* Mg3Nb on amorphous HfO2: ML-DFT-r2SCAN (remark: a learned potential made the glass; this method failed a lab check) gate electrode EWF 3.28 eV
* BiHf on amorphous ZrO2 with 4.5 O/nm² between them: ML-DFT-r2SCAN (remark: a learned potential made the glass; this method failed a lab check) gate electrode EWF 3.61 eV
* Pt3Ni on amorphous Al2O3: ML-DFT-r2SCAN (remark: a learned potential made the glass; this method failed a lab check) gate electrode EWF 5.20 eV
* HfO2–crystalline HfW interface, with 7 interfacial O atoms per nm²: ML-DFT-r2SCAN (remark: a learned potential made the glass; this method failed a lab check) gate electrode EWF 3.75 eV
* HfSiO4–Zn3Mo interface: ML-DFT-r2SCAN (remark: a learned potential made the glass; this method failed a lab check) gate electrode EWF 4.08 eV
* SiO2–Ti3Co interface: ML-DFT-r2SCAN (remark: a learned potential made the glass; this method failed a lab check) gate electrode EWF 3.68 eV
* SiO2–Mn interface: ML-DFT-r2SCAN (remark: a learned potential made the glass; this method failed a lab check) gate electrode EWF 4.25 eV
* ZrO2–Re3Fe interface: ML-DFT-r2SCAN (remark: a learned potential made the glass; this method failed a lab check) gate electrode EWF 4.28 eV